Surrogate-model predictions

dysprosium(10-10) on top of YZn(100) / surrogate r2SCAN+rVV10 / work of separation per unit area 2.5 J/m²
ditungsten carbide (010) on top of Mo3Ga(110) / surrogate r2SCAN+rVV10 / work of separation per unit area 5.8 J/m²